Surrogate-model predictions

Within estimated r²SCAN+rVV10, hexagonal WN(0001) covered by trigonal PtSe<sub>2</sub>(0001) is found to have a work of separation (WoS) of 2 J/m2.